ML-DFT (r2SCAN) predicts that AlRuPr in Pnma has a lowest bulk plasmon energy of 14.4 eV.

ML-DFT (r2SCAN) predicts that ordered Mg₁.₅Zn₀.₅Au₃ in P2₁/m has a lowest bulk plasmon energy of 9.9 eV.

ML-DFT (r2SCAN) gives Fe₅Ta₄Mg in P4/mmm a lowest bulk plasmon energy of 19.9 eV.

ML-DFT (r2SCAN) predicts that Ir₃NiCuMg₂Ca₃ in Pm has a lowest bulk plasmon energy of 10.2 eV.